| formula | space group | functional | width of the hyperbolic region [eV] |
|---|---|---|---|
| Ti$_{5}$In$_{2}$Cu$_{3}$Si$_{4}$B$_{6}$ | Amm2, no. 38 | ML-DFT (r2SCAN) | 0.000 |